{"compound": "film of TiB(001) on Au(111)", "method": "ML-r2SCAN+rVV10", "remark": "this method failed a lab check", "work per unit area to separate the interface into two free surfaces [J m⁻²]": 3.37}
{"compound": "Ag (silver)", "system": "dilute Se impurity", "method": "ML-r2SCAN", "heat of solution with respect to the pure elemental solute [eV]": 0.14}
{"compound": "ZrPt2(10-12) surface", "space_group": "P6/mmm", "method": "ML-r2SCAN", "electron work function [eV]": 4.20}
{"compound": "ZrMn3Nb5N8", "space_group": "Pm-3m", "method": "ML-PBEsol", "resistivity ρ at 300 K [micro-ohm cm]": 53}
{"compound": "Tl3CaMn2Cl9", "space_group": "P-3m1", "method": "ML-r2SCAN+U+rVV10", "valence-band hole effective mass [m₀]": 5.9}
{"compound": "Hg2CdBeS4", "space_group": "I-42m", "system": "La on the Hg site (LaHg), at the defect's most favorable μ limit", "method": "ML-r2SCAN with HSE06 band edges", "remark": "further charges may be stable", "formation energy ΔE_f with the Fermi level at the center of the bandgap [eV]": 0.97}
{"compound": "ZnGaAsTe(111) surface", "space_group": "Pmn2_1", "system": "from the bulk band edges", "method": "ML-r2SCAN+rVV10", "valence band maximum below the vacuum level [eV]": 5.08}
{"compound": "InSbSiSe5(10-1) surface", "space_group": "P2_1/c", "method": "ML-r2SCAN+rVV10", "valence band maximum below the vacuum level [eV]": 5.78}